Estimates, from a fitted model

We take the ML-estimated band gap of Bi4Pb3S6I3Br3 to be 1.6 eV.

We take the ML-estimated band gap of Ir0.2275Cr0.6825Se2 to be 1.3 eV.